Surrogate-model predictions for real and hypothetical materials (not first-principles results).

an ML model of the study of a defect (r²SCAN, against HSE06's band edges) gives a Zn interstitial defect in Cu2GeS3 (Cc, no. 9) (remark: further charges may be stable) a defect formation energy for a midgap Fermi level, minimized over the allowed atomic chemical potentials of 2.72 eV.
ML-r²SCAN with HSE06 band edges gives Sr on Cd's site in AgCd2GaS4 (Pmn21) (in the growth that favours it most) (remark: further charges may be stable) a defect formation energy at mid-gap of 0.88 eV.
ML-r²SCAN with HSE06 band edges predicts that an As dopant on a S site in InPS4 (I-4, no. 82) (in the growth limit that most favours this defect) (remark: further charges may be stable) has a defect formation energy at mid-gap of 1.63 eV.
ML-r²SCAN with HSE06 band edges predicts that a Tc dopant on a Hf site in HfGe2P6Pb3O24 (P1, no. 1) (in the growth limit that most favours this defect) (remark: further charges may be stable) has a defect formation energy at mid-gap of 0.25 eV.
ML-r²SCAN with HSE06 band edges gives an In interstitial defect in CuDy3GeSe7 (P63, no. 173) (in the growth limit that most favours this defect) (remark: further charges may be stable) a defect formation energy at mid-gap of 2.78 eV.
ML-r²SCAN with HSE06 band edges predicts that an As dopant on a Se site in RuBiSe (P21/c, no. 14) (in the growth limit that most favours this defect) (remark: further charges may be stable) has a defect formation energy at mid-gap of 0.45 eV.
ML-r²SCAN with HSE06 band edges predicts that a F dopant on an O site in TaON (P21/c, no. 14) (in the growth limit that most favours this defect) (remark: further charges may be stable) has a defect formation energy at mid-gap of -0.83 eV.
ML-r²SCAN with HSE06 band edges gives Li on Ca's site in CaCN2 (R-3m) (in the growth that favours it most) (remark: further charges may be stable) a defect formation energy at mid-gap of 1.39 eV.